Calculated results with some random noise added

A complex of a Sn_In substitution and a fluorine interstitial in bixbyite In2O3 was studied in approximate HSE06 (remark: Sn_In–F_i(+1) is lower with its parts further apart; F_i(+1) can rearrange into a lower defect; F_i can rearrange into a lower defect), where its binding energy (positive if they attract) (Fermi level at the host's own trapped hole's level) equals -0.23 eV. Within approximate HSE06, the Zr_Al substitutional defect and a single Zr atom replacing Al on neighbouring sites in wurtzite AlN [P63mc] is found to have a binding energy (positive if they attract) (Zr_Al(0) + Zr_Al(0) → Zr_Al–Zr_Al(0)) of 0.83 eV. Within approximate HSE06, a single Be interstitial adjacent to substitutional B on the Ga site in wurtzite GaN is found to have a transition level above valence band (+2/0) of 2.85 eV. Se on the Ge site paired with a Ge vacancy carrying total charge -2 in Ge [Fd-3m] (diamond-cubic) was studied in approximate HSE06, where its hopping barrier for long-range diffusion (in all three dimensions) equals 1.32 eV. Within approximate HSE06, N at a site normally held by C and N on the C sublattice side by side in 4H-SiC [P63mc] (remark: N_C–N_C(+1) may not be converged) is found to have a (+1/0) level measured from the valence band maximum of 2.86 eV. C on B's site next to a vacancy of B in BN [F-43m] was studied in approximate HSE06, where its reaction energy gain for C_B(+1) + v_B(0) → C_B–v_B(+1) equals 0.05 eV. Within approximate HSE06, a single O interstitial directly beside C at a site normally held by N in β-Si3N4 is found to have a neutral complex dissociation energy of 2.11 eV. Within approximate r2SCAN, Sb on interstitial sites in the +3 charge state in zinc-blende CdTe is found to have a diffusion barrier (in all three dimensions) of 1.22 eV. Interstitial Ag atoms with charge +1 in bixbyite Y2O3 was studied in approximate r2SCAN, where its migration barrier (in all three dimensions) equals 0.07 eV. Within approximate HSE06, Al on Zr's site next to Ta on Zr's site in monoclinic ZrO2 is found to have a binding energy associated with Al_Zr(0) + Ta_Zr(+1) → Al_Zr–Ta_Zr(+1) of 0.09 eV. Within approximate HSE06, substitutional C on the As sublattice paired with a vacant Ga site in ZB GaAs (remark: C_As–v_Ga can rearrange into a lower defect; v_Ga can rearrange into a lower defect) is found to have a reaction energy gain for C_As(-1) + v_Ga(-2) → C_As–v_Ga(-3) of -0.55 eV. Within approximate HSE06, C occupying one O site next to one Y atom in place of a host Hf atom in monoclinic HfO2 is found to have a binding energy of the pair in charge state +2 of 0.96 eV. Within approximate r2SCAN, the S interstitial with charge -2 in AlAs (zinc-blende) is found to have a diffusion barrier (in all three dimensions) of 1.3 eV. Within approximate HSE06, copper at a zinc site next to sodium at a zinc site in wurtzite ZnO (remark: a level of Na_Zn may be missing) is found to have a binding energy (positive if they attract) (Cu_Zn(+1) + Na_Zn(-1) → Cu_Zn–Na_Zn(0)) of 0.37 eV. Hf on Al's site next to a vacancy of Al in alpha-Al2O3 [R-3c] was studied in approximate HSE06 (remark: v_Al can rearrange into a lower defect), where its energy gain upon Hf_Al(+1) + v_Al(-1) → Hf_Al–v_Al(0) equals 1.25 eV. Within approximate HSE06, a K interstitial beside substitutional Hf on the Si sublattice in low quartz (SiO2) (remark: the host may rearrange around Hf_Si–K_i(-1)) is found to have a +1/-1 ionization level above the VBM of 6.24 eV.